Ir3Ca2Si (R-3m) by ML-r²SCAN => hyperbolic bandwidth 0.00 eV
Al4Se2S3O (I41md) by ML-r²SCAN => C12 19 GPa
Ti5GaCu6 (Pmn21) by ML-r²SCAN => Fermi-level spin polarization 12 %
Mo6CuSe8 (R-3) by ML-r²SCAN => spectral reflectance R(λ) at 450 nm 42 %